trigonal CuInNd (P-3m1, No. 164) by ML-DFT (r2SCAN) -> Poisson's ratio ν 0.304
hexagonal GeMgMn (P-62m, No. 189) by ML-DFT (r2SCAN) -> Poisson's ratio ν 0.219
orthorhombic Cu2GdPt6Sn3 (Cmmm, No. 65) by ML-DFT (r2SCAN) -> Poisson's ratio ν 0.368
orthorhombic Ba2IrRhSi4 (Amm2, No. 38) by ML-DFT (r2SCAN) -> Poisson's ratio ν 0.291
Ca2Al10In3Sb5 (Cm) by ML-DFT (r2SCAN) -> Poisson's ratio ν 0.334
ZrUGe12Te27Se6 (P21/c) by ML-r²SCAN+rVV10 -> Poisson's ratio ν 0.237
Y6IrSi2 (P-62m) by ML-DFT (r2SCAN) -> Poisson's ratio ν 0.303
Be3SiAs2Te2 (Cmm2) by ML-DFT (r2SCAN) -> Poisson's ratio ν 0.207
orthorhombic Co6Cs3Ga3Ta2Y2 (Pmmm, No. 47) by ML-DFT (r2SCAN) -> Poisson's ratio ν 0.278
orthorhombic Mg3Mn4Pd (Pmmm, No. 47) by ML-DFT (r2SCAN) -> Poisson's ratio ν 0.262
cubic AgAuScY (F-43m, No. 216) by ML-DFT (r2SCAN) -> Poisson's ratio ν 0.349
Nd2RhCu3 (P6/mmm) by ML-DFT (r2SCAN) -> Poisson's ratio ν 0.391
tetragonal Mg2Rh3Ti (P4/mmm, No. 123) by ML-DFT (r2SCAN) -> Poisson's ratio ν 0.284
orthorhombic BaSr2Zn4 (C222, No. 21) by ML-DFT (r2SCAN) -> Poisson's ratio ν 0.335
monoclinic O11P4Zn (P21/c, No. 14) by ML-DFT (r2SCAN) -> Poisson's ratio ν 0.203
orthorhombic Po12Sc6Sn3Te3Y2 (Cmcm, No. 63) by ML-DFT (r2SCAN) -> Poisson's ratio ν 0.245
hexagonal Co3La2Pd (P63/mmc, No. 194) by ML-DFT (r2SCAN) -> Poisson's ratio ν 0.363
hexagonal LaPt2 (P6/mmm, No. 191) by ML-DFT (r2SCAN) -> Poisson's ratio ν 0.386
triclinic Al6H6N2S3 (P-1, No. 2) by ML-r²SCAN+rVV10 -> Poisson's ratio ν 0.242
Sc6CaO2N2 (C2/m) by ML-DFT (r2SCAN) -> Poisson's ratio ν 0.231
orthorhombic Hg5OsRh6 (Immm, No. 71) by ML-DFT (r2SCAN) -> Poisson's ratio ν 0.384
tetragonal FeGa2MgRu4 (P4/mmm, No. 123) by ML-DFT (r2SCAN) -> Poisson's ratio ν 0.283
orthorhombic AlO7SbSm2 (Imma, No. 74) by ML-DFT (r2SCAN) -> Poisson's ratio ν 0.261
tetragonal La2NNi3Si4 (P-4m2, No. 115) by ML-DFT (r2SCAN) -> Poisson's ratio ν 0.261
orthorhombic HNaO3Se (P212121, No. 19) by ML-DFT (r2SCAN) -> Poisson's ratio ν 0.255
orthorhombic Al16Cu4Pt6Sc12Zn5 (Imm2, No. 44) by ML-DFT (r2SCAN) -> Poisson's ratio ν 0.260
monoclinic Ga3MnSc2 (C2, No. 5) by ML-DFT (r2SCAN) -> Poisson's ratio ν 0.223
orthorhombic Ag9Pd2Sr3 (Immm, No. 71) by ML-DFT (r2SCAN) -> Poisson's ratio ν 0.343
trigonal BaGeZn (P3m1, No. 156) by ML-DFT (r2SCAN) -> Poisson's ratio ν 0.218
triclinic CaGeO4 (P-1, No. 2) by ML-DFT (r2SCAN) -> Poisson's ratio ν 0.299
triclinic BrH9Li2O7P3S (P-1, No. 2) by ML-r²SCAN+rVV10 -> Poisson's ratio ν 0.299
tetragonal CaGdTl2 (P4/mmm, No. 123) by ML-DFT (r2SCAN) -> Poisson's ratio ν 0.288